These calculated values have been blurred a little, so none is exact

Within approximate hybrid DFT (HSE06), oxygen replacing fluorine paired with yttrium replacing calcium in fluorite calcium fluoride (remark: the host may rearrange around O_F–Y_Ca(+2)) is found to have a transition level below conduction band (+2/+1) of 7.99 eV.
Within approximate hybrid DFT (HSE06), cadmium replacing gallium paired with zinc replacing gallium in zinc-blende gallium(III) phosphide [F-43m] is found to have a transition level below conduction band (-1/-2) of 1.62 eV.
Within approximate hybrid DFT (HSE06), nitrogen replacing oxygen paired with yttrium replacing hafnium in monoclinic ordered Hf0.5Zr0.5O2 [Pc] (ordered alloy) (remark: N_O–Y_Hf(+1) is lower with its parts further apart) is found to have a transition level below conduction band (+1/0) of 4.3 eV.
Within approximate hybrid DFT (HSE06), vanadium replacing silicon paired with a missing carbon atom in 4H-silicon carbide [P63mc] is found to have a transition level below conduction band (-1/-2) of 0.58 eV.
Cadmium replacing gallium paired with germanium replacing gallium in wurtzite gallium(III) nitride [P63mc] was studied in approximate hybrid DFT (HSE06), where its transition level below conduction band (+1/0) equals 3.17 eV.
C on Si's site next to Sn on Si's site in α-quartz SiO2 [P3221] was studied in approximate hybrid DFT (HSE06), where its transition level below conduction band (+1/0) equals 6.9 eV.
Cu on Zn's site next to S on O's site in wurtzite ZnO [P63mc] was studied in approximate hybrid DFT (HSE06) (remark: Cu_Zn–S_O(+4) may not be converged; Cu_Zn–S_O can rearrange into a lower defect), where its transition level below conduction band (+4/+2) equals 2.07 eV.
Within approximate hybrid DFT (HSE06), strontium replacing hafnium in monoclinic hafnium dioxide [P21/c] (remark: the host may rearrange around Sr_Hf(+2); the host may rearrange around Sr_Hf(+1)) is found to have a transition level below conduction band (+2/+1) of 5.8 eV.